{"formula": "KTlPb", "sg": "P4/nmm", "xc": "ML-r2SCAN", "bulk modulus [GPa]": 18.9}
{"formula": "a-In10Te10S80 (at.%)", "xc": "ML-r2SCAN", "remark": "a learned potential made the glass", "static dielectric constant": 10.2}
{"formula": "U2Ru2Sn", "sg": "P4/mbm, #127", "xc": "ML-r2SCAN", "bulk modulus [GPa]": 133}
{"formula": "TiN(001) on O-ended PdCoO2(0001) (delafossite structure)", "xc": "ML-r²SCAN+rVV10", "remark": "this method failed a lab check", "work of separation [J/m²]": 2.94}
{"formula": "Zn in Ru at 800 K", "xc": "ML-r2SCAN", "free energy of segregation to grain boundaries [eV]": -0.47}
{"formula": "RbTaO(SeO3)2", "sg": "Cmcm, #63", "xc": "ML-r²SCAN and r²SCAN+rVV10", "static permittivity": 16.7}
{"formula": "Fm-3m Pd(111)/Pm-3n Cr3Si(110) junction", "xc": "ML-r²SCAN+rVV10", "remark": "this method failed a lab check", "work of separation [J/m²]": 5.27}
{"formula": "Zn2Fe4Co5", "sg": "Pmm2, #25", "case": "(100) slab", "xc": "ML-RPBE", "adsorption energy of C by RPBE [eV]": 1.76}